Surrogate-model predictions for materials that may not exist:

compound	functional	unrelaxed work of separation [J/m²]
1L-InSe in contact with zinc(0001)	ML-r²SCAN+rVV10	0.3